Surrogate-model predictions

We ran estimated HSE06 on a complex of As substituting for Sr and a single O vacancy at nearest-neighbour separation in tetragonal SrTiO3 and found that its stabilization energy of the pair in As_Sr(+1) + v_O(+2) → As_Sr–v_O(+3) is 0.32 eV.